A machine-learned model estimated all of the following values to approximate the stated functional; they are not calculations or measurements. Some random noise has been added.

Using ML-HSE06, we find that the Eb (neutral pair from neutral constituents, positive if bound) for a Ga_Ge-Zn_Ge pair in diamond-cubic germanium (Fd-3m) is about -0.03 eV.
The table lists the ML-HSE06 binding energy (positive if they attract) (between neutral defects) for a sulfur–sodium defect pair (S_{i}–Na_{Ge}) in zinc-blende SiGe (compositionally ordered alloy) as about 2.6 eV.
For reference, the ML-HSE06 pairing energy (positive = bound) for neutral pair from neutral constituents for Br on Si's site next to interstitial vanadium in diamond cubic Si (Fd-3m) is 2.0 eV.
With ML-HSE06, the binding energy of the complex for neutral defects (positive = bound) for Br on Si's site next to Br on Si's site in diamond cubic Si (Fd-3m) is about 2.9 eV.
System: a La_{Si}-Ca_{Si} pair in silicon-I; functional: ML-HSE06; E_bind (neutral pair from neutral constituents, positive means attraction): 2.29 eV.
With exchange and correlation described by ML-HSE06, the E_b (neutral pair from neutral constituents, isolated defects minus complex) for substitutional Re neighboring Zr at an interstitial site in diamond-cubic Ge is 2.3 eV.
The E$_{b}$ for neutral pair from neutral constituents (> 0 is attractive) obtained with ML-HSE06 for interstitial vanadium next to interstitial vanadium in zinc-blende SiGe (F-43m, an ordered alloy) is 0.81 eV.
Property: binding energy of the complex (positive means attraction) for neutral defects; system: a nearest-neighbor Cr_{i}–Vac_{Ge} pair in zinc blende Si0.5Ge0.5 (F-43m, modeled as an ordered alloy); ML-HSE06 value: about 2.9 eV.
Within ML-HSE06, the E_bind for neutral defects (energy released on pairing) for the Pt-P pair (Pt_i–P_Ge) in zincblende SiGe (F-43m, No. 216, compositionally ordered alloy) comes to 0.9 eV.
The ML-HSE06 value of the binding energy (positive if they attract) (between neutral defects) for a defect pair of vanadium in an interstitial position and Mg on a lattice site in diamond-cubic Ge (Fd-3m) is 2.1 eV.
The pair binding energy (neutral pair from neutral constituents, positive if bound) for interstitial Al next to interstitial Hf in zinc-blende SiGe (F-43m, an ordered alloy), according to ML-HSE06, is 1.34 eV.
For the pair binding energy (positive = bound) for neutral pair from neutral constituents of a Nb_i-Zn_Si pair in zinc blende Si0.5Ge0.5 (an ordered alloy), ML-HSE06 yields 1.7 eV.
ML-HSE06 puts the overall cluster binding energy (all species neutral, positive when more stable than the fully separated parts) for the dopant-decorated vacancy BeZnV in Ge at about 1.5 eV.
We report the ML-HSE06 pairing energy for neutral pair from neutral constituents (isolated defects minus complex) for the N–Co complex (N(i)–Co(Si)) in silicon-I as about 2.0 eV.
For a dopant-vacancy complex of composition SeTe3V in α-germanium (remark: all defects neutral), the total binding energy expected from ML-HSE06 is 9.0 eV.
The ML-HSE06 interstitial binding energy (relative to the existing neutral cluster and a distant neutral interstitial, positive if bound) for the defect in diamond cubic Si (Fd-3m) made by adding the Ni_i defect to the Al4V complex is 1.82 eV.
The ML-HSE06 overall binding energy for a vacancy with two C and one Sn on neighbouring lattice sites in diamond-cubic Ge (remark: all defects neutral) is 1.2 eV.
Within the ML-HSE06 approximation, the pair binding energy (positive = bound) for neutral defects for a complex of an interstitial Ru atom and a substitutional vanadium dopant in Ge takes the value about 1.6 eV.
